# Surrogate-model predictions for known or invented materials (not calculations)

| crystal | symmetry | case | method | remark | result |
|---|---|---|---|---|---|
| Bi2Se2S | R3m | Pb_Bi | ML-HSE06 | further charges may be stable | transition level above valence band (0/-1) 0.0 eV |
| SrGe2S5 | Cmce | - | ML-HSE06 | - | electronic permittivity 5.2 |